Formula, Symmetry, Functional, Static dielectric constant
Sr2MgBiSb, Cmc21, ML-r2SCAN and r2SCAN+rVV10, 15
ordered Y2Se0.5S2.5, "C2/m, #12", ML-r²SCAN, 16
Ba2Hg(AcO3)2, "Pbca, #61", ML-r2SCAN0, 17
NaCuFeF6, "C2/c, #15", ML-r2SCAN+U and HSE06, 6.4